Machine-learned estimates follow: all values approximate what the named method would give, and none is a calculation or measurement. Some random noise has been added.

The ML-r2SCAN value of the work of separation for the Ag(111)/TaN(001) (rock salt structure) boundary decorated with an amount of H equivalent to 0.19 ML (remark: not checked against measurements) is 0.98 J/m2.
For reference, the ML-r2SCAN+rVV10 relaxed work of adhesion for rutile-type RuO2(110) coated with Ir(111), with F at 0.42 monolayer coverage at the boundary (remark: this method has passed no lab check, and failed one on pairs that react) is 1.7 J/m².
The table lists the ML-r2SCAN relaxed adhesion energy (work per area to split the interface, minimized over which surface keeps the impurity) for a layer of NiAl(110) on a substrate of Al-ended Ti2AlC(0001) (211 MAX structure) with O at 4.5 atoms per nm² sandwiched between them (remark: not checked against measurements) as 1.73 J/m².
In the ML-r2SCAN description of Pb(111) on rhombohedral trifluoride-type AlF3(01-12) with Ti impurities at 3.1e14 cm⁻² trapped beneath the film (remark: not checked against measurements), the relaxed interfacial work of separation is 0.3 J/m².
In ML-r2SCAN, the relaxed interfacial work of separation associated with the V(110)/TiO2(100) (rutile structure) interface after the addition of 3.7e14 Zr atoms per square centimetre (remark: not checked against measurements) is about 2.69 J/m2.
We consider Al-ended 211 MAX-type Ti2AlN(0001) covered first with Zr at 1/4 monolayer coverage and then with Cu3Au(111) (remark: this method has passed no lab check, and failed one on pairs that react), for which the ML-r2SCAN+rVV10 relaxed work of separation (impurity left on the energetically preferred surface) is about 3.0 J/m2.
The ML-r2SCAN+rVV10 value of the separation energy per unit area (after relaxation, impurity kept on the side that minimizes the energy) for Mo(110) on C-ended ζ-Fe2N-type W2C(110) with 7.5 Al atoms per square nanometre between them (remark: this method has passed no lab check, and failed one on pairs that react) is 3.7 J/m2.
We report the ML-r2SCAN+rVV10 separation energy per unit area (after relaxation, impurity kept on the side that minimizes the energy) for Nb(110)/LaScO3(010) (orthorhombic perovskite structure) with B impurities at 4.6e14 cm⁻² between film and substrate (remark: this method failed a lab check: a work of adhesion's change between two substrates) as 2.44 J/m2.
The value we adopt for the ML-r2SCAN+rVV10 work of separation (relaxed, with the impurity staying on whichever surface gives the lower energy) of TiN(001) deposited over 11.0 H atoms per square nanometre on V2C(110) (ζ-Fe2N structure) (remark: this method has passed no lab check, and failed one on pairs that react) is 2.09 J/m2.
When K(110) bonded to TaN-ended TaN(10-11) (tungsten carbide structure) with 8.9 atoms of B per square nanometre in between (remark: not checked against measurements) is treated with ML-r2SCAN, the work of separation (relaxed, with the impurity staying on whichever surface gives the lower energy) is 1.17 J/m2.
For an interface holding C at a coverage of 0.89 ML between Ta(110) and polar orthorhombic hafnia-type HfO2(110) (remark: this method failed a lab check: a work of adhesion's change between two substrates), ML-r2SCAN+rVV10 gives the work of separation (relaxed separated slabs minus the joined interface, per unit area, with the impurity on its preferred side) as about 1.5 J/m².
The ML-r2SCAN number for the relaxed work of adhesion of the NiAl(110)-on-CoSi2(110) (fluorite structure) interface carrying O at an areal density of 4.2 nm^-2 (remark: not checked against measurements) is about 1.5 J/m2.
For Ga(010) on 4H-type SiC(11-20) with an amount of Mg equivalent to 1 ML trapped beneath the film (remark: this method failed its lab check), the relaxed interfacial work of separation expected from ML-r2SCAN+rVV10 is 2.0 J/m².
Within the ML-r2SCAN approximation, the interfacial work of separation for the Rh(001)-on-corundum-type Ga2O3(11-20) interface carrying 3.9 atoms of H per square nanometre (remark: not checked against measurements) takes the value about 1.15 J/m².
In the case of Ag(001) on rock salt-type TiN(110) with 1.1e15 N atoms per square centimetre where the two meet (remark: this method has passed no lab check, and failed one on pairs that react), the relaxed adhesion energy (work per area to split the interface, minimized over which surface keeps the impurity) from ML-r2SCAN+rVV10 is 1.5 J/m².
[ML-r2SCAN+rVV10] The relaxed work of separation (impurity left on the energetically preferred surface) for Au(001) on rock salt-type VN(110) with 11.3 atoms of Mn per square nanometre where the two meet (remark: this method has passed no lab check, and failed one on pairs that react) is 3.92 J/m².
The table lists the ML-r2SCAN+rVV10 work of separation after relaxation for a layer of Co(0001) on a substrate of quartz-type SiO2(0001) with 0.54 ML of B sandwiched between them (remark: this method failed a lab check: a work of adhesion's change between two substrates) as 0.30 J/m2.
The ML-r2SCAN value of the work of separation after relaxation for Ru(0001) on BaO-ended cubic perovskite-type BaZrO3(001) with H impurities at 3.8e14 cm⁻² between them (remark: not checked against measurements) is about 0.77 J/m2.
